Approximate values: calculated results with some random noise added.

Approximate r2SCAN | Si migration by the interstitial mechanism in HfZrO4 (Pc, ordered ferroelectric, charge +4) | upper limit of the migration energy for three-dimensional diffusion | about 3.8 eV
Next is C on Si's site next to Ge on Si's site in diamond cubic Si (Fd-3m), where approximate r2SCAN puts the lowest energy found relative to the nearest-neighbour configuration for defects 5.45 Å apart in charge state 0 at 0.11 eV.
The approximate r²SCAN+rVV10 with HSE06 band edges data give the hole barrier from CaTiO3 into SrMnO3 for Pnma CaTiO3(010) on Pm-3m SrMnO3(100) as -0.06 eV.
Approximate r2SCAN puts the [0 0 1] migration barrier for P migration by the interstitial mechanism in SnO2 (P42/mnm, rutile, charge +3) (remark: At the lowest form or the saddle a carrier is only weakly bound, and spreads over much of the supercell) at 1.42 eV.
The energy at the top of the highest solute-atom jump that approximate HSE06 assigns to V_O-mediated Cl_O diffusion in θ-Al2O3 (C2/m, charge state +1) (remark: At the highest saddle the closed shell isn't the lowest electronic state) is 3.86 eV.
The approximate r2SCAN data give the E(Al site, 1st atomic layer of Al0.5Ga0.5As) − E(main interface site) for Zn substituting for Al or Ga at the Al0.5Ga0.5As/GaAs(001) interface (1.56·10¹⁴ at./cm²) as 0.1 eV.
Modelling the a-HfSiO4/crystalline AlTi interface, interfacial oxygen 4.5 nm⁻² (remark: a learned potential made the glass) with approximate r2SCAN, one finds that the unrelaxed interfacial separation energy per unit area is about 1.52 J/m².
The approximate HSE06 number for the impurity segregation energy (interface minus bulk Si0.75Ge0.25) of the Si0.75Ge0.25/Si(001) heterostructure with an interfacial Ge or Si atom replaced by B (1.69·10¹⁴ at./cm²) (remark: the alloy is an ordered stand-in) is -0.02 eV.
For reference, the approximate r2SCAN complex binding energy (Hf_In (q = +1) + V_In (q = -3) ⇌ (Hf_In–V_In) (q = -2), > 0 is attractive) for Hf on In's site next to a vacancy of In in InGaZnO4 (P2/m, an ordered alloy) (remark: Hf_In–v_In can rearrange into a lower defect) is 1.2 eV.
The approximate r2SCAN result for the segregation energy relative to bulk silicon of the Si0.75Ge0.25/Si(110) heterostructure with an interfacial Ge or Si atom replaced by Zn (1.19·10¹⁴ at./cm²) (remark: the alloy is an ordered stand-in) is about -0.16 eV.
The entry for the Ta(Zn) alloy at 800 K records the approximate r2SCAN most negative segregation energy as about -1.06 eV.
Based on approximate r²SCAN+rVV10 with HSE06 band edges, the n-type barrier height for monoclinic Nb2Se3(10-1)/orthorhombic magnesium dititanate (110) (remark: this method failed a lab check: a barrier's change between two metals on one substrate) is estimated at about 1.66 eV.
System: I4/mmm SnF4(001) on P63mc CdS(10-10); functional: approximate r²SCAN+rVV10 with HSE06 band edges; hole barrier from SnF4 into CdS: -4.65 eV.
In the approximate r2SCAN description of In substituting for Al or Ga at the Al0.5Ga0.5As/GaAs(001) interface (0.78·10¹⁴ at./cm²), the change in band lineup (Al0.5Ga0.5As minus GaAs) is about 0.0 eV.
For reference, the approximate r2SCAN lowest energy found relative to the nearest-neighbour configuration for defects 4.54 Å apart in charge state +2 for a Sn-for-Hf substitution complexed with a W-for-Hf substitution in monoclinic HfO2 (P21/c) is 0.46 eV.
For the energy relative to the main interface site (In site, third atomic layer of InP) for Cd substituting for Ga or In at the In0.5Ga0.5As/InP(001) interface (1.43·10¹⁴ at./cm²), the approximate r2SCAN value is about 0.09 eV.
According to approximate r²SCAN+rVV10 with HSE06 band edges, the electron barrier from WSi2N4 into BiClTe for 1L-BiClTe/1L-WSi2N4 equals about -1.17 eV.
The approximate r²SCAN+rVV10 with HSE06 band edges value of the hole barrier from MoSe2 into Mo0.5W0.5Se2 for 1L-W0.5Mo0.5Se2/1L-molybdenum diselenide (remark: this method failed a lab check: barrier for holes) is about -0.58 eV.
